Approximate values from a learned model for real and hypothetical materials

P₈Se₉ in R-3m, No. 166
functional: ML-HSE
estimated band gap: 0.7 eV

La2ScZnO in P4/mmm
functional: ML-HSE
estimated band gap: 0.0 eV

VLi₂NaSe₄ in Ama2, No. 40
functional: ML-HSE
estimated band gap: 2.0 eV

PbCa₃Se₃S in Pm-3m, No. 221
functional: ML-DD-r²SCANH with spin-orbit coupling
estimated band gap: 1.1 eV

KZnGa3P4 in R3m
functional: ML-HSE
estimated band gap: 1.4 eV

Pr₂Sn₄TePbSe₇ in I-42d, No. 122
functional: ML-HSE
remark: 4f levels left out
estimated band gap: 1.0 eV

KTaIn4I8 in P1
functional: ML-DD-RSH-CAM with spin-orbit coupling
estimated band gap: 1.6 eV

Ni₃Al₄TaLu₃O₁₆ in P-1, No. 2
functional: ML-HSE
estimated band gap: 4.8 eV

HfZr2Co2Pd2P4 in Pm
functional: ML-HSE
estimated band gap: 0.0 eV

AgCaVO4 in P21
functional: ML-HSE
estimated band gap: 3.9 eV

InMnTa₆S₁₆ in F-43m, No. 216
functional: ML-HSE
estimated band gap: 0.0 eV

CsLiSnSe3 in P21/m
functional: ML-HSE
estimated band gap: 1.7 eV